ScBC (space group P-6m2) by ML-r2SCAN → crystal binding energy relative to isolated atoms 6.71 eV per atom
Ir2Ba4Si5 (space group P3m1) by ML-r2SCAN → crystal binding energy relative to isolated atoms 4.79 eV per atom
Ga3FeTePd3 (space group P2/m) by ML-r2SCAN → crystal binding energy relative to isolated atoms 3.83 eV per atom
ZnPt9Cr2 (space group P4/mmm) by ML-r2SCAN → crystal binding energy relative to isolated atoms 5.32 eV per atom
strontium orthotitanate (space group P4_122) by ML-r2SCAN → crystal binding energy relative to isolated atoms 6.10 eV per atom
AlNiSrP (space group Amm2) by ML-r2SCAN → crystal binding energy relative to isolated atoms 4.15 eV per atom
Zr5Ge4 (space group P6_3/mcm) by ML-r2SCAN → crystal binding energy relative to isolated atoms 5.79 eV per atom
UFr3Cl6 (space group C2/c) by ML-r²SCAN+rVV10 → crystal binding energy relative to isolated atoms 3.91 eV per atom
Ti6Be4V3B17 (space group Pmmm) by ML-r2SCAN → crystal binding energy relative to isolated atoms 6.28 eV per atom
CoSm2La (space group Pnma) by ML-r2SCAN → crystal binding energy relative to isolated atoms 4.25 eV per atom
Ga3Pu5 (space group I4/mcm) by ML-r2SCAN → crystal binding energy relative to isolated atoms 3.56 eV per atom
La2MnSn4 (space group P-4m2) by ML-r²SCAN+rVV10 → crystal binding energy relative to isolated atoms 4.32 eV per atom
barium monosilicide (space group Cmcm) by ML-r2SCAN → crystal binding energy relative to isolated atoms 3.88 eV per atom
Cs3SbNb2O6F6 (space group Pc) by ML-r2SCAN → crystal binding energy relative to isolated atoms 5.09 eV per atom
AcCeO2Br2 (space group P4mm) by ML-r²SCAN+rVV10 → crystal binding energy relative to isolated atoms 6.12 eV per atom
In3O3N (space group R-3m) by ML-r2SCAN → crystal binding energy relative to isolated atoms 4.21 eV per atom